Neural-network predictions for possibly hypothetical materials (not simulated directly):

According to ML-r2SCAN with HSE06's shift, amorphous Ta54Fe46 oxide (remark: a learned potential made the glass; this method failed a lab check) has a predicted Eg (Tauc) of 4.28 eV.

According to ML-r2SCAN, Hf6Zn2Ga7Fe16Ag5 (C2/m) has a predicted bandgap of 0.00 eV.

At the ML-r2SCAN level, the (111) surface of MgPdZn2 (Pmmn) shows a γ_surf of 1.13 J/m2.

According to ML-DD-r2SCANH with spin-orbit coupling, P2Te4O13 (P21/c) has a predicted bandgap of 5.52 eV.

According to ML-HSE06, RbWSBr₄ (C2/m, No. 12) has a predicted bandgap of 1.35 eV.

According to ML-RPBE, the (10-1) surface of Ti3Cr3Si5 (C2/m) has an Ead of O using RPBE of -1.76 eV.

At the ML-r2SCAN level, Sc₄U₂₄Nb₂Ga₂Au (I4̄2m, No. 121) shows a Drude plasma frequency of 1.88 eV.

At the ML model of the study of a defect (r2SCAN, against HSE06's band edges) level, O at the N position (O_N) in SrCa₂Mg₃₀Be₁₅N₃₂ (P1̄, No. 2) (remark: further charges may be stable) shows a defect formation energy at mid-gap under the most favorable growth conditions of 0.00 eV.

At the ML-r2SCAN+rVV10 with HSE06 band edges level, TiN (100)/YOF (0001) (remark: this method failed a lab check) shows a ΦBn of 1.40 eV.

According to ML-HSE06 with spin–orbit coupling, the interface of SiGe (9.375% Ge) with Si, (110) orientation, at the in-plane lattice constant of Ge (remark: this method failed a lab check) has a valence band offset (Si₀.₉₀₆₂₅Ge₀.₀₉₃₇₅ relative to Si) of 0.05 eV.

At the ML-r2SCAN+rVV10 level, Sb₂SiSe₄ (P4₂/m, No. 84) shows a bulk elastic modulus of 16.2 GPa.

According to ML-r2SCAN, Li9P3Se4S8 (Imm2) has an electron effective mass of 0.66 m0.

According to ML-HSE06 with spin–orbit coupling, InP/Al0.4375Ga0.5625As on In0.8125Ga0.1875As0.3125P0.6875(001) (remark: this method failed a lab check) has a conduction band offset (Al₀.₄₃₇₅Ga₀.₅₆₂₅As relative to InP) of 0.36 eV.

According to ML-r2SCAN+U, Na₆CuF₈ (C2/m, No. 12) has a formation enthalpy of -2.76 eV/atom.

According to ML-r2SCAN, LaPt₂In₇ (I4/mmm, No. 139) has a Drude plasma frequency of 5.09 eV.

At the ML-r2SCAN+U level, Mg₆Mn₅CSe₅O₉ (C2/m, No. 12) shows a predicted bandgap of 0.35 eV.

At the ML-r2SCAN level, MgTiN₂ (I4₁/amd, No. 141) shows a bulk elastic modulus of 223 GPa.

At the ML-r2SCAN level, Mg₇Te₈PdO₂₄ (P2/c, No. 13) shows a directionally averaged lattice thermal conductivity κl at room temperature for a monoisotopic composition (Peierls–Boltzmann equation, r2SCAN) of 3.3 W m⁻¹ K⁻¹.

At the ML-r2SCAN+rVV10 level, Ca₃YF₉ (Pm3̄m, No. 221) shows a hole mass of 2.82 m0.

At the ML-r2SCAN level, the HfO₂–largely disordered Ti₃Tl interface (remark: a learned potential made the glass; this method failed a lab check) shows an effective work function of 3.66 eV.

According to ML-r2SCAN, a dilute Hf solute in Ge (I41/amd) has a solution energy referenced to the solute's elemental chemical potential of 0.25 eV.

According to ML-r2SCAN+rVV10, BiGaTe (P4̄3m, No. 215) has a formation enthalpy of -0.17 eV/atom.

At the ML-r2SCAN+rVV10 with HSE06 band edges level, a film of GaTe (201̄) on ZnIn₂Te₄ (100) shows a valence band offset (GaTe relative to ZnIn₂Te₄) of 0.81 eV.

According to ML-r2SCAN, LiTlBa₂Mg₄Cr₂O₈(SbO₄)₄ (R3, No. 146) has a shear modulus of elasticity of 38.3 GPa.